| crystal | space group | system | functional | ΔE for site exchange of a nearby atom pair [eV] |
|---|---|---|---|---|
| Mn2VSe3O12 | R-3 | Se/V site exchange, charge: 0 | ML-DFT-r2SCAN | 1.1 |